Estimated by a model fitted to DFT

| Compound | Theory | Remark | Work of separation [J/m²] |
|---|---|---|---|
| rhombohedral MoB<sub>2</sub>(10-14)/half-Heusler VFeSb(110) junction | estimated r2SCAN+rVV10 | this method failed a lab check: work of separation | 3.66 |